formula & space group & theory & refractive index at 589 nm \\
\hline
Ca$_{2}$CeZnS$_{5}$ & Cmc2$_{1}$ & ML-r2SCAN+rVV10 shifted to the HSE06 gap & 2.8 \\
Lu$_{3}$Ge$_{10}$H$_{16}$N$_{7}$O$_{17}$ & P2$_{1}$/c & ML-r2SCAN+rVV10 shifted to the HSE06 gap & 1.8 \\